Estimates, from a fitted model

For each compound: ML-estimated lattice constant a [Å]; ML-estimated mean atomic volume [Å^3]; ML-estimated bulk modulus [gigapascals]; ML-estimated hardness [GPa]; ML-estimated Debye temperature [K]
hexagonal La2.55Gd0.45Al12Pd4 [P63/mmc, No. 194]: 6.8, 18.71, 97, 6.2, 383
rhombohedral Bi0.97Pr0.03FeO3 [R3c, No. 161]: 5.64, 12.56, 113, 5.1, 311
cubic SmP3S4 [Pm-3n, No. 223]: 8.7, 21.7, 38.7, 2.78, 280
tetragonal Be12Co [I4/mmm, No. 139]: 7.0, 8.15, 128, 11.4, 1038
rhombohedral NbAgP2 [R-3m, No. 166]: 3.60, 17.04, 119, 5.2, 350
cubic Rh6Cd16Au7 [Fm-3m, No. 225]: 7.4, 17.89, 120, 2.69, 215
hexagonal CaHo3 [P63/mmc, No. 194]: 5.14, 34.2, 29.7, 0.57, 164
Ba(RuAs3)4 [Im-3]: 8.6, 18.57, 128, 8.0, 350